Machine-learning estimates, not calculations

Crystal  Space group  Case  Functional  Migration barrier [eV]
cubic S1 Zn1  F4̄3m  migration of the Zr_Zn–Va_Zn pair, zinc-blende, neutral charge state  ML-estimated hybrid DFT (HSE06)  1.64